Approximate values from a learned model for real and hypothetical materials (not simulated directly):

Al26As34S40 glass
functional: ML-r2SCAN
remark: a learned potential made the glass
static dielectric constant: 10.4

VSb(PO4)2 in P21/m
functional: ML-r²SCAN+U
predicted band gap: 1.59 eV

Zn2SO4(SeO3) in P21
functional: ML-r2SCAN
formation energy: -1.39 eV/atom

(210) Ta4GeB surface in P4/mcc
functional: ML-r2SCAN
surface energy: 2.89 J/m2

junction between β-Al0.5In0.25Ga1.25O3 and β-Ga1.5Al0.5O3 grown on β-Al0.25In0.25Ga1.5O3(010)
functional: an ML model of a dielectric-dependent hybrid+SOC
remark: this method failed a lab check
hole barrier from the first layer into the second: 0.01 eV

F-43m NiMnSb(111) on Fm-3m CaF2(111)
functional: ML-r²SCAN+rVV10 with HSE06 band edges
remark: this method failed a lab check
electron barrier: 2.64 eV

amorphous Ge39Si14S28Se19
functional: an ML model of a learned potential
density: 3.44 g/cm³

HgAlCrS4 (mercury aluminum chromium sulfide) in P3m1, (11-20) facet
functional: ML-RPBE
adsorption energy of O by RPBE: 0.74 eV

CaCd–ZrO2 interface
functional: ML-r2SCAN
remark: a learned potential made the glass
unrelaxed work of separation: 2.79 J/m²

stack of two Pb3Bi2Se6 monolayers
functional: ML-r²SCAN+rVV10
remark: this method failed a lab check
work of separation: 0.307 J/m²

Sc5Si3 (scandium silicide) in C2/m, (131) facet
functional: ML-r2SCAN
surface energy: 1.43 J/m2

Ge56Se29Te15 glass
functional: ML-r²SCAN+rVV10
remark: a learned potential made the glass
formation energy: -0.01 eV/atom